Surrogate-model predictions

At the ML-HSE06 level, a nearest-neighbor pair of a Co_i interstitial and a sulfur atom occupying a nitrogen site in wurtzite AlN (remark: shallow levels aren't counted) shows a thermodynamic +1/0 level above the valence band of 4.39 eV.

According to estimated HSE06, an As atom occupying an Al site next to Mg replacing an Al atom in α-Al2O3 has a stabilization energy of the pair in As_Al(0) + Mg_Al(-1) → As_Al–Mg_Al(-1) of 0.1 eV.